| compound | method | remark | Schottky barrier Φ_n [eV] |
|---|---|---|---|
| Pnma Co2Si(101) on Pnnm CaCl2(010) | ML-r2SCAN+rVV10 with HSE06 band edges | this method failed a lab check | 3.2 |
| Co2FeGa(110)/Pr2O2Se(0001) interface | ML-r2SCAN+rVV10 with HSE06 band edges | this method failed a lab check; 4f levels left out | 1.3 |